| Compound | Functional | Remark | Estimated Tauc-plot optical bandgap [eV] |
|---|---|---|---|
| a-K0.31Si0.3Al0.25Mg0.14O1.27 | ML-r²SCAN with HSE06's shift | a learned potential made the glass; this method failed a lab check | 5.44 |
| a-In0.53Te0.47 | ML-r²SCAN with HSE06's shift | a learned potential made the glass; this method failed a lab check | 0.56 |
| a-Hf0.72Ge0.28O2 | ML-r²SCAN with HSE06's shift | a learned potential made the glass; this method failed a lab check | 5.27 |
| a-Mg0.58Nb0.34Si0.08O1.59 | ML-r²SCAN with HSE06's shift | a learned potential made the glass; this method failed a lab check | 4.53 |
| amorphous Ga29Ge22Se49 | ML-r²SCAN with HSE06's shift | a learned potential made the glass; this method failed a lab check | 1.09 |
| amorphous C57Zr28Ca9Mo6 oxynitride with 64% N | ML-r²SCAN with HSE06's shift | a learned potential made the glass; this method failed a lab check | 3.14 |
| a-Al0.46Ta0.33Ti0.21O1.93 | ML-r²SCAN with HSE06's shift | a learned potential made the glass; this method failed a lab check | 4.40 |
| a-Te0.43Se0.41Si0.16 | ML-r²SCAN with HSE06's shift | a learned potential made the glass; this method failed a lab check | 0.94 |
| a-S0.51Ge0.25Sb0.24 | ML-r²SCAN with HSE06's shift | a learned potential made the glass; this method failed a lab check | 1.09 |
| amorphous Si81Y19 oxynitride with 71% N | ML-r²SCAN with HSE06's shift | a learned potential made the glass; this method failed a lab check | 4.44 |
| a-Y0.5Zr0.26Mg0.24O1.51 | ML-r²SCAN with HSE06's shift | a learned potential made the glass; this method failed a lab check | 5.32 |
| amorphous Ge21Se59Te20 | ML-r²SCAN with HSE06's shift | a learned potential made the glass; this method failed a lab check | 1.31 |
| amorphous Hf32Te68 | ML-r²SCAN with HSE06's shift | a learned potential made the glass; this method failed a lab check | 1.44 |
| amorphous Ta56Pt44 oxide | ML-r²SCAN with HSE06's shift | a learned potential made the glass; this method failed a lab check | 4.03 |
| a-Zr0.66Si0.27Hf0.07O2 | ML-r²SCAN with HSE06's shift | a learned potential made the glass; this method failed a lab check | 5.32 |
| amorphous Sn19S81 | ML-r²SCAN with HSE06's shift | a learned potential made the glass; this method failed a lab check | 1.59 |